Calculated results with some random noise added

When the Al_Si-B_C complex in 4H-SiC is calculated with approximate HSE06, the -1/-2 ionization level above the VBM is 2.34 eV.

When Ga on the As sublattice immediately neighbouring the Ga_As substitutional defect in zinc-blende GaAs is calculated with approximate HSE06, the binding energy associated with Ga_As(-1) + Ga_As(-1) → Ga_As–Ga_As(-2) is 0.14 eV.

When the H_i-H_i complex in h-BN (space group P63/mmc) is calculated with approximate HSE06 (remark: H_i–H_i(+2) is lower with its parts further apart), the depth of the +2/0 level below the CBM is 4.54 eV.

We ran approximate HSE06 on O on C's site next to Sn on C's site in C (space group Fd-3m) and found that its pair binding energy at total charge +2 is 2.66 eV.

When the nearest-neighbour configuration of F at a site normally held by O and the F-on-O substitution in β-Ga2O3 (space group C2/m) is calculated with approximate HSE06, the binding energy evaluated at the host's own trapped hole's level is -0.38 eV.

We ran approximate HSE06 on the Mg_In-V_O pair in bixbyite In2O3 (space group Ia-3) and found that its binding energy of the neutral pair is 3.09 eV.

We ran approximate HSE06 on substitutional strontium on the hafnium sublattice paired with titanium replacing a hafnium atom in monoclinic HfO2 (space group P21/c) (remark: the host may rearrange around Sr_Hf–Ti_Hf(0); the host may rearrange around Sr_Hf(0)) and found that its binding energy associated with Sr_Hf(0) + Ti_Hf(0) → Sr_Hf–Ti_Hf(0) is 0.26 eV.

We ran approximate HSE06 on an oxygen atom at an interstitial site beside interstitial hydrogen in cubic Y2O3 (space group Ia-3) and found that its binding energy (Fermi level at mid-gap) is 0.84 eV.

When the interstitial Zn atom [+2] in rutile TiO2 is calculated with approximate r2SCAN, the rate-limiting migration barrier (along [0 0 1]) is 0.09 eV.

When a single H interstitial directly beside substitutional P on the Te site in sphalerite ZnTe is calculated with approximate HSE06, the E_B (neutral) is 3.05 eV.

When Ga in place of one Zr atom next to Ti on the Zr site in monoclinic ZrO2 (space group P21/c) is calculated with approximate HSE06 (remark: the host may rearrange around Ga_Zr–Ti_Zr(+1); the host may rearrange around Ga_Zr–Ti_Zr(+2)), the +2/+1 thermodynamic level (from VBM) is 0.65 eV.

When helium migration by the interstitial mechanism in SrTiO3 (space group I4/mcm) (tetragonal, charge 0) is calculated with approximate r2SCAN, the activation energy for migration (in all three dimensions) is 0.47 eV.

We ran approximate HSE06 on a single Si atom replacing Ge directly beside one Hf atom in place of a host Ge atom in quartz-type GeO2 and found that its binding energy evaluated at the host's own trapped hole's level is 0.11 eV.

We ran approximate HSE06 on N on the O site paired with a O vacancy carrying total charge +1 in SnO2 (rutile) and found that its hopping barrier for long-range diffusion (along [0 0 1]) is 2.79 eV.

When the C_Al-Y_Al pair in sapphire (Al2O3) is calculated with approximate HSE06 (remark: the host may rearrange around C_Al–Y_Al(+3)), the complex binding energy with E_F at the valence band's top is 0.27 eV.

We ran approximate HSE06 on a nearest-neighbor pair of a N_O substitution and a Mg_Zn substitution in wurtzite ZnO (remark: the host may rearrange around Mg_Zn–N_O(+3); the host may rearrange around N_O(+3)) and found that its binding energy (positive if they attract) (Fermi level at the valence band's top) is -0.57 eV.

We ran approximate HSE06 on a complex of a S atom occupying an O site and a missing Si atom in quartz (SiO2) (space group P3221) and found that its binding energy (positive if they attract) (between neutral defects) is 6.64 eV.

When an empty O lattice site directly beside one Sc atom in place of a host Ce atom in cubic CeO2 is calculated with approximate HSE06, the binding energy for Sc_Ce(0) + v_O(+2) → Sc_Ce–v_O(+2) is 0.35 eV.

We ran approximate HSE06 on a complex of B substituting for Mg and the Mg vacancy in periclase (MgO) (remark: some electrons of B_Mg(-2) may be the host's own) and found that its binding energy for E_F pinned at the conduction band's bottom is 0.83 eV.

When Pt_Ti with a neighbouring V_Ti in TiC (rock-salt) is calculated with approximate r2SCAN (remark: The search reached its limit of time before it had tried every likely hop, so a lower path is likelier than usual; In r2SCAN the search met a form with two or more host atoms on other elements' sites, 3.2 eV under the path's top; The C atoms round a vacancy of Ti can bond to each other in many ways, of which a search meets only some), the long-range migration barrier (in all three dimensions) is 5.92 eV.

We ran approximate HSE06 on Ga at a site normally held by Zn as a nearest neighbour of the O vacancy in InGaZnO4 (space group P2/m) (an ordered alloy) and found that its +3/+1 level, VBM-referenced is 2.38 eV.

We ran approximate HSE06 on N on P's site next to N on P's site in zinc-blende GaP (remark: at or just beyond a band edge in HSE06) and found that its (-1/-2) level measured from the valence band maximum is 2.2 eV.

When the nearest-neighbour configuration of Si substituting for Ge and the Si-on-Ge substitution in germanium is calculated with approximate HSE06, the binding energy for E_F pinned at the valence band's top is 0 eV.

When a missing La atom paired with a V_O vacancy in rhombohedral LaAlO3 (space group R-3c) is calculated with approximate HSE06, the binding energy of the neutral pair is 7.72 eV.